Machine-learning estimates, not calculations

Within surrogate HSE06, the nearest-neighbour configuration of the Cl_i defect and Al occupying one C site in diamond (remark: shallow levels aren't counted) is found to have a ε(0/-1) − E_V of 4.22 eV.
Within ML-estimated HSE06, a F_O substitution paired with yttrium substituting for silicon in HfSiO4 (space group I41/amd) (remark: shallow levels aren't counted) is found to have a thermodynamic +2/+1 level above the valence band of 0.3 eV.
Within ML-predicted HSE06, Si in place of one Sc atom next to a Cu atom at an interstitial site in cubic Sc2O3 (space group Ia-3) (remark: shallow levels aren't counted) is found to have a transition level above valence band (+3/+2) of 2.07 eV.
A Fe atom at an interstitial site beside the Be vacancy in wurtzite BeO (space group P63mc) was studied in ML-predicted HSE06 (remark: shallow levels aren't counted), where its transition level above valence band (+3/+2) equals 0.19 eV.
One As atom in place of a host Zr atom and the C_i defect on neighbouring sites in monoclinic ZrO2 was studied in ML-estimated HSE06 (remark: shallow levels aren't counted), where its transition level above valence band (0/-1) equals 3.31 eV.
Within estimated HSE06, the first-neighbour pair formed by Be substituting for Si and one Ti atom in place of a host Si atom in β-Si3N4 (space group P63/m) (remark: shallow levels aren't counted) is found to have a position of the -1/-2 level above the VBM of 1.36 eV.
A complex of a Mg_C substitution and scandium substituting for silicon in 4H-SiC was studied in estimated HSE06 (remark: shallow levels aren't counted), where its position of the +3/+2 level above the VBM equals 0.13 eV.
Within ML-estimated HSE06, a complex of a Fe_Al substitution and Ga on the O site in α-Al2O3 (remark: shallow levels aren't counted) is found to have a +2/+1 thermodynamic level (from VBM) of 3.07 eV.
Within surrogate HSE06, one La atom in place of a host Sn atom adjacent to As occupying one Sn site in rutile SnO2 (space group P42/mnm) (remark: shallow levels aren't counted) is found to have a ε(+2/+1) referenced to the valence band edge of 0.05 eV.
The K_In substitutional defect with Te on the O sublattice as its nearest neighbour in bixbyite In2O3 (space group Ia-3) was studied in estimated HSE06 (remark: shallow levels aren't counted), where its (0/-2) level measured from the valence band maximum equals 2.24 eV.
The 1NN complex of one P atom in place of a host Hf atom with one Ca atom in place of a host Hf atom in monoclinic HfO2 was studied in ML-estimated HSE06 (remark: shallow levels aren't counted), where its ε(-1/-3) referenced to the valence band edge equals 4.51 eV.
A P atom occupying an Y site beside F on the O site in bixbyite Y2O3 was studied in surrogate HSE06 (remark: shallow levels aren't counted), where its (-1/-3) level measured from the valence band maximum equals 4.87 eV.